# Neural-network predictions (not simulated directly)

With ML-r²SCAN+rVV10, we obtain for WRu2Be18 (Pm) a cell volume per atom of 8.58 Å^3/atom.
Calculations on BaSrCe2As4 (P63) with ML-r2SCAN meta-GGA yield an elastic constant C13 of 33 GPa.
With ML-r²SCAN+rVV10, we obtain for AlTb4Te2Se (P2/m) an ε″ (interband, 2 eV) of 8.6.
Calculations on Zr4C2Al (Cmcm) with ML-r2SCAN meta-GGA yield a reflectivity at 450 nm of 42.9 %.
With ML-r2SCAN meta-GGA, we obtain for Ag3B2 (R-3m) an elastic constant C12 of 81 GPa.
With ML-r2SCAN meta-GGA, we obtain for BaCaNi2Sb4Pd2 (F222) (remark: probably metallic, and in good metals electrons carry most of the heat) a κph,min of 0.510 W m-1 K-1.
Calculations on Rh2PtRuGa2Cr (P3m1) with ML-r2SCAN meta-GGA yield an Im(ε) at 633 nm of 28.0.
With ML-r2SCAN meta-GGA, we obtain for Ir2Cr3KS8 (C2/m) an elastic constant C44 of 33.2 GPa.